Learned estimates of DFT results for real and hypothetical materials

Zr3Au/3C-SiC (001) interface | ML-r²SCAN | interface energy: 1.40 J/m²
Ti5Ge3/AlGaN2 (0001) interface | ML-r²SCAN | interface energy: 0.47 J/m²
V2C/3C-SiC (110) interface | ML-r²SCAN | interface energy: 2.72 J/m²
Sb/c-BN (110) interface | ML-r²SCAN | interface energy: 3.42 J/m²
YSe/AlGaAs2 (001) interface | ML-r²SCAN | interface energy: -0.08 J/m²
RuGa/CdSe (000-1) interface | ML-r²SCAN | interface energy: 0.70 J/m²
C49-TiSi2/β-Ga2O3 (-201) interface | ML-r²SCAN | interface energy: -1.79 J/m²
Fe3Pt on diamond(001) | ML-r²SCAN | interface energy: 4.54 J/m²
Mo2N on O-terminated diamond(111) | ML-r²SCAN | interface energy: -3.85 J/m²
Y5Si3/InGaP2 (001) interface | ML-r²SCAN | interface energy: -1.27 J/m²
Tl/InAlAs2 (001) interface | ML-r²SCAN | interface energy: 0.62 J/m²
TiSb/6H-SiC (0001) interface | ML-r²SCAN | interface energy: 1.52 J/m²
ZrH on InGaP2(001) | ML-r²SCAN | interface energy: -0.96 J/m²
RhAs on Si(111) | ML-r²SCAN | interface energy: -0.03 J/m²
TaB/ZnTe (001) interface | ML-r²SCAN | interface energy: 2.13 J/m²
OsO2 on diamond(001) | ML-r²SCAN | interface energy: 2.40 J/m²